Machine-learning estimates for materials that may not exist:

With ML-DFT (r2SCAN), we obtain for BaAs2O6 in C222 a hole mass parallel to the c-axis of 3.1 m_e. Calculations on LaHBrI in P-3m1 with ML-r2SCAN+rVV10 yield a hole mass parallel to the c-axis of 2.98 m_e. With ML-DFT (r2SCAN), we obtain for Sr2ZnH6 in Cmce, #64 a hole mass parallel to the c-axis of 0.62 m_e. Calculations on Ag3CuO2 in R-3m with ML-DFT (r2SCAN) yield a hole mass parallel to the c-axis of 1.31 m_e. With ML-DFT (r2SCAN), we obtain for Ac4O2Se3I2 in P-3m1 a hole mass parallel to the c-axis of 3.7 m_e. With ML-r2SCAN+U+rVV10, we obtain for MgVBr4 in P2/m, #10 a hole mass parallel to the c-axis of 15.2 m_e. With ML-r2SCAN+U, we obtain for AgMgGaF6 in P-31c, #163 a hole mass parallel to the c-axis of 4.3 m_e. Calculations on CaGeF6 in P312, #149 with ML-DFT (r2SCAN) yield a hole mass parallel to the c-axis of 14.6 m_e. Calculations on AuGaCl4 in P-42c, #112 with ML-DFT (r2SCAN) yield a hole mass parallel to the c-axis of 6.3 m_e. Calculations on Ca2ScNiO6 in I4/m, #87 with ML-r2SCAN+U yield a hole mass parallel to the c-axis of 2.17 m_e. With ML-DFT (r2SCAN), we obtain for Cs2AlBSe4 in I-4, #82 a hole mass parallel to the c-axis of 1.72 m_e. Calculations on K4H2O in Pbam, #55 with ML-DFT (r2SCAN) yield a hole mass parallel to the c-axis of 12.2 m_e. Calculations on La4Hf3O12 in R-3, #148 with ML-DFT (r2SCAN) yield a hole mass parallel to the c-axis of 5.3 m_e. Calculations on BaSi5P3H3 in Cc, #9 with ML-DFT (r2SCAN) yield a hole mass parallel to the c-axis of 0.79 m_e. Calculations on Cu3P4Se3I3 in Pnma, #62 with ML-r2SCAN+rVV10 yield a hole mass parallel to the c-axis of 2.35 m_e. Calculations on ordered Sr1.2Ca0.8NCl in R-3c, #167 with ML-r2SCAN+rVV10 yield a hole mass parallel to the c-axis of 15.1 m_e.